| Compound | Space group | Method | Predicted energy gap [eV] |
|---|---|---|---|
| Ba5Ta2O10 | Cmc2_1 | ML-HSE06 | 4.45 |